Values estimated by a neural network for real and hypothetical materials (not simulated directly)

ML-r²SCAN+U run on monoclinic NaMoF6 (C2/m) finished: electron effective mass = 19.2 m_e
ML-r²SCAN+rVV10 run on monoclinic Ba2CdSbP (P21/m) finished: electron effective mass = 0.57 m_e
ML-r²SCAN+rVV10 run on triclinic CH6N6O5 (P-1) finished: electron effective mass = 13.3 m_e
ML-DFT (r2SCAN) run on orthorhombic CaMgSnO4 (Imma) finished: electron effective mass = 0.38 m_e
ML-r²SCAN+U run on triclinic Cr6RhO16 (P-1) finished: electron effective mass = 8.5 m_e
ML-r²SCAN+U run on Tl2TiO3 (Pnma) finished: electron effective mass = 0.59 m_e
ML-r²SCAN+rVV10 run on orthorhombic Na2MnSe2 (Ibam) finished: electron effective mass = 0.35 m_e
ML-DFT (r2SCAN) run on triclinic K3Ba3Al2RuO10 (P-1) finished: electron effective mass = 18.4 m_e
ML-r²SCAN+U+rVV10 run on rhombohedral Cd3SrBr8 (R-3m) finished: electron effective mass = 0.33 m_e
ML-r²SCAN+rVV10 run on triclinic C9H11ClTeNPd (P-1) finished: electron effective mass = 5.4 m_e
ML-r²SCAN+rVV10, without spin-orbit coupling, over all directions run on triclinic C22H19NOSe (P1) finished: electron effective mass = 6.2 m_e
ML-r²SCAN+rVV10 run on monoclinic K5Na2Y2IBr12 (P21/c) finished: electron effective mass = 6.4 m_e
ML-r²SCAN+rVV10 run on orthorhombic CaGa2Sb2 (P2221) finished: electron effective mass = 0.258 m_e
ML-DFT (r2SCAN) run on hexagonal NiLa4Si3O13 (P63) finished: electron effective mass = 19.7 m_e
ML-r²SCAN+rVV10 run on monoclinic PbY2Te4 (C2/m) finished: electron effective mass = 0.46 m_e
ML-r²SCAN+U run on MgZnP4Os4O16 (C2/c) finished: electron effective mass = 1.57 m_e
ML-DFT (r2SCAN) run on CsH2AsO3 (P21/c) finished: electron effective mass = 2.76 m_e
ML-r²SCAN+rVV10 run on monoclinic CsAg2BiS3 (P21/c) finished: electron effective mass = 0.46 m_e
ML-DFT (r2SCAN) run on monoclinic NaAlSi2GeC2O8 (P2/c) finished: electron effective mass = 3.1 m_e
ML-r²SCAN+U run on rhombohedral SrMnCl6 (R-3) finished: electron effective mass = 3.3 m_e
ML-DFT (r2SCAN) run on cubic Zn3P2 (zinc phosphide) (Ia-3) finished: electron effective mass = 0.227 m_e
ML-DFT (r2SCAN) run on orthorhombic FrH4F5 (Pnma) finished: electron effective mass = 0.52 m_e
ML-r²SCAN+rVV10 run on triclinic KC6O3NH2Cl2 (P-1) finished: electron effective mass = 5.3 m_e
ML-DFT (r2SCAN) run on monoclinic KBSe2O8 (P21) finished: electron effective mass = 0.83 m_e
ML-r²SCAN+U run on BaMnV2O8 (C2/m) finished: electron effective mass = 4.4 m_e
ML-r²SCAN+rVV10 run on orthorhombic Ag2HgSnS4 (Pmn21) finished: electron effective mass = 0.110 m_e
ML-DFT (r2SCAN) run on triclinic Na2MgZnIn2F12 (P1) finished: electron effective mass = 0.59 m_e
ML-DFT (r2SCAN) run on monoclinic Ba2BiV3O11 (P21/c) finished: electron effective mass = 6.2 m_e
ML-DFT (r2SCAN) run on RbNa3Pu6Pt2O24 (P1) finished: electron effective mass = 5.3 m_e
ML-r²SCAN+rVV10 run on tetragonal MnInAlTe4 (I-4) finished: electron effective mass = 0.74 m_e
ML-DFT (r2SCAN) run on LiCuS (C2) finished: electron effective mass = 0.36 m_e
ML-r²SCAN+rVV10 run on cubic CsPaS3 (Pm-3m) finished: electron effective mass = 4.4 m_e